{"formula": "non-crystalline Si₀.₈₄Sr₀.₀₉Y₀.₀₇O₁.₂₂₈N₀.₄₃₁", "xc": "ML-r²SCAN", "remark": "a learned potential made the glass", "estimated band gap (tail states included) [eV]": 3.62}
{"formula": "SrZrSi", "sg": "#11", "xc": "ML-HSE", "estimated band gap E_g [eV]": 0.00}
{"formula": "non-crystalline (In₂O₃)₀.₇₀₉(SiO₂)₀.₁₇₁(ZnO)₀.₁₂", "xc": "ML-r²SCAN", "remark": "a learned potential made the glass", "static dielectric constant": 14.9}
{"formula": "cubic ThN(111)/monoclinic NbSb₂(001), fit 4", "xc": "ML-r²SCAN+rVV10", "remark": "this method failed a lab check", "interfacial work of separation [J m⁻²]": 3.21}
{"formula": "amorphous Ge30Si12S32Te26", "xc": "an ML model of a learned potential", "dens. [g/cc]": 3.76}
{"formula": "CrIr/a-ZrO₂ gate stack, with 2 interfacial O atoms per nm²", "xc": "ML-r²SCAN", "remark": "a learned potential made the glass; this method failed a lab check", "effective work function (EWF) [eV]": 4.51}
{"formula": "Rb₂BPuO₆", "sg": "#225", "xc": "ML-r²SCAN", "conduction-band effective mass [m₀]": 8.5}
{"formula": "ordered SrMgSn₁.₅Ge₄.₅", "sg": "#12", "xc": "ML-GGA-PBEsol", "ρ(300 K) [μΩ cm]": 77}
{"formula": "CsSc(NH2)4", "sg": "P4/n", "xc": "ML-r²SCAN and r²SCAN+rVV10", "ε_s": 8.2}
{"formula": "MgCo₂₀Sn₂B₆", "sg": "#225", "case": "(331) slab", "xc": "ML-RPBE", "OH adsorption energy using the revised PBE functional of Hammer, Hansen and Nørskov [eV]": -0.70}
{"formula": "Ag₃HSe₂O₈", "sg": "#2", "xc": "ML-r²SCAN", "conduction-band effective mass [m₀]": 0.47}
{"formula": "non-crystalline Sr₃₆Sb₆₄", "xc": "ML-r²SCAN with HSE06's shift", "remark": "a learned potential made the glass; this method failed a lab check", "estimated Tauc gap [eV]": 1.16}